ML estimates for materials that may not exist (not simulated directly).

crystal; theory; remark; formation energy E_f [eV atom⁻¹]
68.4ZnO–27.6In2O3–3.9Ga2O3 glass (mol%); ML-r2SCAN+rVV10; a learned potential made the glass; -1.67